Within ML-r²SCAN, Ir1 Pr3 Rh2 Sr9 [No. 156] is found to have a hydrostatic bulk modulus of 20 GPa.